Estimated by a model fitted to DFT

Q: What does ML-predicted r2SCAN+rVV10 give for I-42m V3S(101) on R-3m B6O(10-11) (remark: this method failed a lab check: work of separation)?
A: The W_sep is 3.3 J m-2.

Q: What does ML-predicted r2SCAN+rVV10 give for Ta2GaC(0001) with a hexagonal YSi2(11-20) overlayer?
A: The W_sep is 3.4 J m-2.